Machine-learning estimates, not calculations

At the ML-predicted HSE06 level, N on Si's site next to Sc on C's site in 4H-SiC [P63mc] shows a binding energy of the +1 complex of 2.56 eV.

At the ML-estimated HSE06 level, a nearest-neighbor pair of a Mn_i interstitial and substitutional Sr on the Hf sublattice in m-HfO2 shows a binding energy (positive if they attract) (Sr_Hf(-2) + Mn_i(+4) → Sr_Hf–Mn_i(+2)) of 2.47 eV.

According to surrogate HSE06, a Sn_Al substitution paired with a carbon atom at an interstitial site in θ-Al2O3 (remark: shallow levels aren't counted) has a +3/+2 charge-state transition energy above the VBM of 1.09 eV.